Machine-learning estimates, not calculations

ML-estimated HSE06 run on 4H-silicon carbide, complex of a lithium interstitial and rhenium substituting for carbon (remark: shallow levels aren't counted) finished: ε(3+/4+) − Ev = 0.65 eV
ML-HSE06 run on wurtzite beryllia, complex of the oxygen vacancy and niobium substituting for beryllium (remark: shallow levels aren't counted) finished: ε(3+/4+) − Ev = 1.59 eV
ML-HSE06 run on m-hafnia, complex of tellurium substituting for oxygen and calcium substituting for hafnium (remark: shallow levels aren't counted) finished: ε(2-/0) − Ev = 2.65 eV
ML-predicted HSE06 run on diamond cubic Si (space group Fd-3m), Sb on Si's site next to interstitial Co (remark: shallow levels aren't counted) finished: ε(0/+) − Ev = 0.98 eV
ML-predicted HSE06 run on hafnium orthosilicate (space group I41/amd), complex of zirconium substituting for silicon and zirconium substituting for hafnium (remark: shallow levels aren't counted) finished: ε(2-/-) − Ev = 6.71 eV
ML-predicted HSE06 run on cubic diamond (carbon), complex of substitutional sulfur and substitutional calcium (remark: shallow levels aren't counted) finished: ε(2-/-) − Ev = 5.24 eV
ML-estimated HSE06 run on wurtzite GaN (space group P63mc), C on Ga's site next to interstitial Na (remark: shallow levels aren't counted) finished: ε(0/2+) − Ev = 2.82 eV
estimated HSE06 run on boron nitride (space group F-43m), complex of a lithium interstitial and an iron interstitial (remark: shallow levels aren't counted) finished: ε(2+/3+) − Ev = 0.75 eV
ML-HSE06 run on beta-gallium(III) oxide, complex of a copper interstitial and hafnium substituting for gallium (remark: shallow levels aren't counted) finished: ε(0/2+) − Ev = 3.59 eV
ML-estimated HSE06 run on IGZO (space group P2/m), complex of a manganese interstitial and calcium substituting for indium, ordered alloy (remark: shallow levels aren't counted) finished: ε(+/2+) − Ev = 1.48 eV
ML-estimated HSE06 run on zinc-blende GaAs (space group F-43m), Cd on Ga's site next to Ga on As's site (remark: shallow levels aren't counted) finished: ε(2-/-) − Ev = 1.18 eV
ML-estimated HSE06 run on ordered Hf0.5Zr0.5O2 (space group Pc), complex of phosphorus substituting for hafnium and gallium substituting for hafnium, ordered alloy (remark: shallow levels aren't counted) finished: ε(2-/0) − Ev = 4.42 eV